Estimated by a model fitted to DFT

The nearest-neighbour configuration of Sn occupying one Si site and a vacancy on the O sublattice in alpha-quartz SiO2 (space group P3221) was studied in surrogate HSE06, where its pair binding energy (Sn_Si(0) + v_O(0) → Sn_Si–v_O(0)) equals 1.89 eV. Within ML-estimated HSE06, a complex of a Li atom occupying a Hf site and a Re_Hf substitution in monoclinic HfO2 is found to have a binding energy (positive if they attract) (between neutral defects) of 6.07 eV. Mobile interstitial Mo carrying total charge +6 in rhombohedral LaAlO3 was studied in surrogate HSE06, where its energy barrier for diffusion (excluding formation) equals 3.49 eV. Within ML-r2SCAN, chlorine hopping via vacancies in SiC (space group P63mc) (4H, on C's site, paired with a vacancy of C, charge +1) is found to have a rate-limiting migration barrier of 4 eV. The N-on-O substitution adjacent to a single Sn atom replacing Ga in β-Ga2O3 was studied in ML-estimated HSE06 (remark: shallow levels aren't counted), where its transition level below conduction band (+1/0) equals 2.49 eV. Within ML-predicted HSE06, Ag on the In site next to Hf on the In site in bixbyite In2O3 is found to have a binding energy (positive if they attract) (Ag_In(-2) + Hf_In(+1) → Ag_In–Hf_In(-1)) of 0.94 eV. Interstitial selenium diffusion in InGaZnO4 (space group P2/m) (ordered crystalline, charge +2) was studied in ML-predicted r2SCAN, where its activation energy for migration equals 1.09 eV. Within ML-predicted HSE06, Mn on interstitial sites, q = +1 in Sc2O3 (space group Ia-3) (bixbyite) is found to have a long-range migration barrier of 1.01 eV. The 1NN complex of the Te-on-Si substitution with the Cu_i defect in silicon was studied in ML-estimated HSE06, where its binding energy of the +3 complex equals -0.7 eV. Calcium in place of one tin atom paired with niobium at a tin site in rutile SnO2 was studied in estimated HSE06 (remark: shallow levels aren't counted), where its thermodynamic charge transition level (+1/0) from the valence band equals 0.46 eV. Ca on the Si sublattice with In at a site normally held by Si as its nearest neighbour in β-Si3N4 was studied in ML-estimated HSE06, where its pair binding energy at total charge +1 equals 0.65 eV. Within estimated r2SCAN, migration of interstitial N in YOF (space group R-3m) (rhombohedral, charge -1) is found to have a long-range migration barrier of 1.49 eV.